Surrogate-model predictions

surrogate r²SCAN+rVV10 gives a FeNi₃(111)/Ta₂B(001) stack a work of separation of 5 J/m².
surrogate r²SCAN+rVV10 gives the orthorhombic perovskite-type SrSnO₃(001)/Ru(0001) interface (remark: this method failed a lab check: a work of adhesion's change between two substrates) a work of separation of 2.18 J/m².